Machine-learning estimates, not calculations

Crystal; Method; Remark; Work per unit area to separate the interface into two free surfaces [J/m²]
P21/m MoTe2(001) on P-3m1 PtS2(0001); estimated r2SCAN+rVV10; this method failed a lab check: work of separation; 0.32
Pm-3m Ti3AlC(100) on P63/mmc AuSn(10-10); estimated r2SCAN+rVV10; -; 2.33